1. Sb3AsSeS6 in Pmm2: ML-r²SCAN and r²SCAN+rVV10 low-frequency dielectric constant 45.1
2. Pb (111)/WB (112): ML-r²SCAN+rVV10 (remark: this method failed a lab check) interfacial cleavage energy 1.53 J m⁻²